# A fitted model's guesses

With ML-r2SCAN, we obtain for a-Al₂O₃ with a CuZr overlayer (remark: a learned potential made the glass; this method failed a lab check) a gate electrode EWF of 3.7 eV.
With ML-r2SCAN+rVV10, we obtain for ordered FeSe₀.₅S₀.₅ in P4mm, no. 99 a hole effective mass mp* of 1.8 m₀.
With ML-HSE06, we obtain for Mg₁₂Co₇Li₂P₁₂S₂ in P3m1, no. 156 an estimated band gap of 0.0 eV.
With ML-r2SCAN, we obtain for Ir with As in solid solution (750 K) a GB segregation free energy of -1.1 eV.
With ML-r2SCAN+rVV10, we obtain for a (010)-oriented surface of Hf₅Y₆ in Ibam, no. 72 a γ_surf of 1.3 J m⁻².
With ML-r2SCAN, we obtain for Ba2HoTaO6 in Fm-3m (remark: without LO-TO splitting) a highest Γ-point phonon frequency of 832 cm^-1.
With ML-r2SCAN+rVV10, we obtain for ordered Al₀.₄₃₇₅In₀.₁₂₅Ga₀.₄₃₇₅Sb₀.₇₅As₀.₂₅ in P1, no. 1 a formation energy of -0.3 eV atom⁻¹.
With ML-r2SCAN, we obtain for a-Al₀.₄₁Si₀.₄Pb₀.₁₉OxNy (N/(N+O) = 0.46) (remark: a learned potential made the glass) a static dielectric constant of 11.
With ML-r2SCAN, we obtain for the (110) surface of LiSrScN2 in P21/c a γ_surf of 1.1 J m⁻².
Calculations on antisite In on the Cd sublattice in InCd₂AgS₄ in Pmn2₁, no. 31 (defect formation energy minimized over growth conditions) with ML-r2SCAN with HSE06 band edges (remark: further charges may be stable) yield a defect formation energy E^f for a mid-gap Fermi level of -0.2 eV.
With an ML model of a dielectric-dependent hybrid+SOC, we obtain for the potassium metaantimonate/NaTa₀.₅Sb₀.₅O₃ heterojunction, coherently strained to (001)-oriented CaTiO₃ (remark: this method failed a lab check) a CBO (NaTa₀.₅Sb₀.₅O₃ − KSbO₃) of 3.6 eV.
Calculations on the (10-11) surface of BaPdZn in P-6m2 with ML-PBEsol yield a work function Φ of 2.8 eV.
With ML-r2SCAN+rVV10, we obtain for a-Ga₂₇Ge₆Se₆₇ (remark: a learned potential made the glass) a Young's modulus of 26 GPa.
With ML-r2SCAN with HSE06 band edges, we obtain for TiGa₃ on an indium arsenide (100) substrate (remark: this method failed a lab check) an n-type SBH of -0.4 eV.
Calculations on Ti6PdPb in P-62m with ML-r2SCAN yield an estimated band gap of 0.0 eV.
With ML-HSE06, we obtain for a (001)-oriented surface of ZnCd₂HgMg₂₈O₃₂ in I4/mmm, no. 139 (from the bulk band edges) a VBM depth below vacuum of 4.8 eV.